Surrogate-model predictions

At the surrogate DFT-HSE06 level, the Ti$_{\mathrm{Sn}}$-Na$_{\mathrm{i}}$ associate in alpha-tin monoxide [P4/nmm, no. 129] shows a binding energy for neutral pair from neutral constituents (> 0 is attractive) of 0.05 eV.
According to ML-predicted DFT-HSE06, the Cl$_{\mathrm{O}}$-Li$_{\mathrm{Mg}}$ associate in magnesium oxide [Fm-3m, no. 225] has a binding energy for neutral pair from neutral constituents (> 0 is attractive) of 7.17 eV.
At the ML-estimated DFT-HSE06 level, the Te$_{\mathrm{O}}$-V$_{\mathrm{Al}}$ associate in alpha-alumina shows a binding energy for (Te$_{\mathrm{O}}$-V$_{\mathrm{Al}}$)$^{•}$ from Te$_{\mathrm{O}}^{••}$ + V$_{\mathrm{Al}}$′ (> 0 is attractive) of 6.65 eV.
At the ML-estimated DFT-HSE06 level, F on O's site next to interstitial N in cubic Y2O3 [Ia-3] shows a binding energy for (F$_{\mathrm{O}}$-N$_{\mathrm{i}}$)$^{×}$ from F$_{\mathrm{O}}^{•}$ + N$_{\mathrm{i}}$′ (> 0 is attractive) of 0.73 eV.
According to ML-estimated DFT-r2SCAN, Nb$_{\mathrm{i}}$ diffusion in diamond-cubic silicon [Fd-3m, no. 227] (q=-1) has a migration barrier of 2.05 eV.
According to ML-predicted DFT-HSE06, the Mo$_{\mathrm{B}}$-Sr$_{\mathrm{B}}$ associate in c-boron nitride has a binding energy for (Mo$_{\mathrm{B}}$-Sr$_{\mathrm{B}}$)$^{••}$ from Mo$_{\mathrm{B}}^{••}$ + Sr$_{\mathrm{B}}^{×}$ (> 0 is attractive) of 1.96 eV.
According to surrogate DFT-r2SCAN, He$_{\mathrm{i}}$ diffusion in zinc-blende ZnTe [F-43m, no. 216] (q=0) has a migration barrier of 0.66 eV.
At the ML-DFT-HSE06 level, Mn$_{\mathrm{i}}$ diffusion in ordered ferroelectric Hf$_{0.5}$Zr$_{0.5}$O$_{2}$ [Pc, no. 7] (q=+3) shows a migration barrier of 2.17 eV.
At the ML-DFT-HSE06 level, the C$_{\mathrm{W}}$-La$_{\mathrm{W}}$ associate in tungstenite (tungsten disulfide) [P6$_{3}$/mmc, no. 194] shows a binding energy for neutral pair from neutral constituents (> 0 is attractive) of 1.69 eV.
At the ML-DFT-HSE06 level, Ca on Si's site next to Nb on Si's site in ZrSiO4 [I41/amd] (remark: shallow levels aren't counted) shows an ε(+/-) − E$_{v}$ of 1.61 eV.
At the estimated DFT-r2SCAN level, diffusion of C-site Nb via C vacancies in diamond-cubic carbon [Fd-3m, no. 227] (q=0) shows a migration barrier of 9.29 eV.
At the estimated DFT-HSE06 level, the F$_{\mathrm{O}}$-Mn$_{\mathrm{i}}$ associate in monoclinic hafnium oxide shows a binding energy for (F$_{\mathrm{O}}$-Mn$_{\mathrm{i}}$)′ from F$_{\mathrm{O}}^{×}$ + Mn$_{\mathrm{i}}$′ (> 0 is attractive) of 0.71 eV.